Estimated by a model fitted to DFT

At the estimated r2SCAN+rVV10 level, I4/mcm Co2B(101) on Pnma ZrGe(001) shows a work of separation (WoS) of 3.09 J/m2.
At the estimated r2SCAN+rVV10 level, V3Si (110) deposited on TaIr3 (100) shows a work of separation (WoS) of 5.84 J/m2.